None of the values below was calculated or measured; each is a machine-learned estimate of what the named method would yield. Some random noise has been added.

System: a nearest-neighbor Va_Si–N_Si pair in zinc-blende SiGe (F-43m, cubic, ordered alloy); functional: ML-hybrid DFT (HSE06); E_bind (energy cost of separating the pair) for neutral defects: 1.35 eV.
With exchange and correlation described by ML-DFT (r2SCAN), the relaxed separation work (lower of the values for leaving the impurity on the film or on the substrate) for α-MoB-structured MoB(112) coated with Pd(111), with Ti at a coverage of 0.18 ML at the boundary (remark: not checked against measurements) is about 3.15 J m-2.
The ML-DFT (r2SCAN) prediction for the relaxed work of separation of an overlayer of Sn(100) on rock salt-structured HfC(001) with S at 0.42 monolayer coverage at the buried interface (remark: not checked against measurements) is 0.15 J m-2.
For reference, the ML-hybrid DFT (HSE06) binding energy Eb for neutral defects (positive = bound) for Na on La's site next to interstitial Pd in rhombohedral LaAlO3 (R-3c) is about 5.6 eV.
The ML-r²SCAN+rVV10 data give the relaxed work of adhesion for Sn(100) bonded to Fe2P-structured Pd2Si(10-11) with O at an areal density of 8.6 nm^-2 in between (remark: this method has passed no lab check, and failed one on pairs that react) as 1.6 J m-2.
